ML estimates (not first-principles results)

ML-r2SCAN meta-GGA predicts that Pt and Ga on each other's sites in Pd6Pt3Ga in P21/m (charge: 0) has a formation energy of a pair of neighbouring anti-site defects of -0.1 eV. ML-r2SCAN meta-GGA gives Mg and W on each other's sites in Mg3WN4 in Pm (charge: 0) a formation energy of a pair of neighbouring anti-site defects of 4.2 eV. ML-r2SCAN meta-GGA gives Y and Rh on each other's sites in Y17NiSb9Rh6 in C2 (charge: 0) a formation energy of a pair of neighbouring anti-site defects of 3.2 eV. ML-r²SCAN+U predicts that Gd and La on each other's sites in GdLaO3 in Pnma (charge: 0) has a formation energy of a pair of neighbouring anti-site defects of 0.3 eV. ML-r2SCAN meta-GGA gives Au and In on each other's sites in ScAuIn in P-62m (charge: 0) a formation energy of a pair of neighbouring anti-site defects of 1.0 eV. ML-r²SCAN+rVV10 gives P and Fe on each other's sites in FeGe4P4 in P1 (charge: 0) a formation energy of a pair of neighbouring anti-site defects of 2.8 eV. ML-r²SCAN+U predicts that Co and Fe on each other's sites in FeCo4NiW2O12 in P21/c (charge: 0) has a formation energy of a pair of neighbouring anti-site defects of 0.1 eV. ML-r2SCAN meta-GGA gives Ga and Mg on each other's sites in Zr5GaMg3 in P63/mcm (charge: 0) a formation energy of a pair of neighbouring anti-site defects of 0.6 eV. ML-r2SCAN meta-GGA gives Ba and Pd on each other's sites in Ba8RhPd5 in I-4 (charge: 0) a formation energy of a pair of neighbouring anti-site defects of 2.4 eV. ML-r2SCAN meta-GGA gives Pd and Ni on each other's sites in Ti2Ni9Pd in P4/mmm (charge: 0) a formation energy of a pair of neighbouring anti-site defects of -0.1 eV. ML-r²SCAN+rVV10 gives Cd and Te on each other's sites in Cd5Te3S2 in P4122 (charge: 0) a formation energy of a pair of neighbouring anti-site defects of 3.2 eV. ML-r²SCAN+U predicts that Mn and Cu on each other's sites in CuMgMn3O8 in Cm (charge: 0) has a formation energy of a pair of neighbouring anti-site defects of 0.6 eV. ML-r2SCAN meta-GGA predicts that Na and Te on each other's sites in Na8As2Te in Immm (charge: 0) has a formation energy of a pair of neighbouring anti-site defects of 2.3 eV. ML-r²SCAN+rVV10 predicts that La and Na on each other's sites in NaLa3In2Se8 in I-42d (charge: 0) has a formation energy of a pair of neighbouring anti-site defects of 1.1 eV. ML-r2SCAN meta-GGA gives Ge and Fe on each other's sites in Sr2Fe3CoGe4 in I4/mmm (charge: 0) a formation energy of a pair of neighbouring anti-site defects of 1.7 eV. ML-r²SCAN+rVV10 predicts that Pa and Sr on each other's sites in Sr3Pa2Se8 in C2/m (charge: 0) has a formation energy of a pair of neighbouring anti-site defects of 0.8 eV. ML-r2SCAN meta-GGA predicts that Ag and Ge on each other's sites in YAg2Ge2 in I4/mmm (charge: 0) has a formation energy of a pair of neighbouring anti-site defects of 1.1 eV. ML-r²SCAN+rVV10 predicts that Ga and Ag on each other's sites in AgGa5S8 in P-42m (charge: 0) has a formation energy of a pair of neighbouring anti-site defects of 0.7 eV. ML-r2SCAN meta-GGA gives B and In on each other's sites in InBP2 in I-42d (charge: 0) a formation energy of a pair of neighbouring anti-site defects of 2.4 eV. ML-r2SCAN meta-GGA gives Si and Ti on each other's sites in Ti2MoSi in P4/mmm (charge: 0) a formation energy of a pair of neighbouring anti-site defects of 1.4 eV. ML-r2SCAN meta-GGA predicts that Ti and Mo on each other's sites in Ti3MoC4 in Pm-3m (charge: 0) has a formation energy of a pair of neighbouring anti-site defects of -0.1 eV. ML-r2SCAN meta-GGA predicts that Al and Sn on each other's sites in Sr11Sn3Al4 in Fm-3m (charge: 0) has a formation energy of a pair of neighbouring anti-site defects of 0.9 eV. ML-r2SCAN meta-GGA predicts that P and In on each other's sites in InP in F-43m (charge: 0) has a formation energy of a pair of neighbouring anti-site defects of 3.4 eV. ML-r2SCAN meta-GGA predicts that Cr and Si on each other's sites in A15 Cr3Si (charge: 0) has a formation energy of a pair of neighbouring anti-site defects of 2.8 eV.